Learned estimates of DFT results for possibly hypothetical materials (not first-principles results):

When TiAl3 (112)/cubic C (111) is calculated with ML-r²SCAN+rVV10 with HSE06 band edges (remark: this method failed a lab check), the n-SBH is 4.24 eV. We ran ML-r²SCAN+rVV10 with HSE06 band edges on tetragonal YSi2 (001)/La2SiO5 (100) (remark: this method failed a lab check) and found that its n-SBH is 2.31 eV. When LaPb3 (100)/CaH2 (001), coincidence cell 3 is calculated with ML-r²SCAN+rVV10 with HSE06 band edges (remark: this method failed a lab check), the n-SBH is 1.17 eV. We ran ML-r²SCAN+rVV10 with HSE06 band edges on ZrGe (110)/SrZn2As2 (0001) (remark: this method failed a lab check) and found that its n-SBH is 0.67 eV. We ran ML-r²SCAN+rVV10 with HSE06 band edges on In (101)/LaN (100) (remark: this method failed a lab check) and found that its n-SBH is -0.52 eV. When Pd2Si (11-21)/MnTe (10-12) is calculated with ML-r²SCAN+rVV10 with HSE06 band edges (remark: this method failed a lab check), the n-SBH is 0.76 eV. When Co2Si (100)/CuAlTe2 (001) is calculated with ML-r²SCAN+rVV10 with HSE06 band edges (remark: this method failed a lab check), the n-SBH is 1.79 eV. When MoC (10-10)/B6O (0001) is calculated with ML-r²SCAN+rVV10 with HSE06 band edges (remark: this method failed a lab check), the n-SBH is 0.24 eV. We ran ML-r²SCAN+rVV10 with HSE06 band edges on PdTe2 (0001)/SnWO4 (010) (remark: this method failed a lab check) and found that its n-SBH is 0.67 eV. When Ag (111)/hexagonal GaN (10-10) is calculated with ML-r²SCAN+rVV10 with HSE06 band edges (remark: this method failed a lab check), the n-SBH is 1.41 eV. When Ho (0001)/CeO2 (110) is calculated with ML-r²SCAN+rVV10 with HSE06 band edges (remark: this method failed a lab check; 4f levels left out), the n-SBH is 0.68 eV. When Ta2Se3 (10-1)/MgIn2S4 (100) is calculated with ML-r²SCAN+rVV10 with HSE06 band edges (remark: this method failed a lab check), the n-SBH is 0.30 eV. When LaRh2 (110)/triclinic HfZrO4 (101) [baddeleyite (-101)] is calculated with ML-r²SCAN+rVV10 with HSE06 band edges (remark: this method failed a lab check), the n-SBH is 1.37 eV. When SmRh (110)/NdN (100) is calculated with ML-r²SCAN+rVV10 with HSE06 band edges (remark: this method failed a lab check; 4f levels left out), the n-SBH is -0.44 eV. We ran ML-r²SCAN+rVV10 with HSE06 band edges on LuIr2 (111)/TbPO4 (110) (remark: this method failed a lab check; 4f levels left out) and found that its n-SBH is 2.87 eV. When PtAl (100)/hexagonal CdS (10-10) is calculated with ML-r²SCAN+rVV10 with HSE06 band edges (remark: this method failed a lab check), the n-SBH is 0.49 eV.